Compound  Symmetry  Functional  Result
cubic RuLaSr2O6  Fm-3m  ML-r2SCAN meta-GGA  relative change in magnetic moment per unit volumetric strain, (dM/M)/(dV/V) 0.15
tetragonal InPt4Mg5  P4/mmm  ML-r2SCAN meta-GGA  mean imaginary part of the interband dielectric function from 800 to 2500 nm 43.6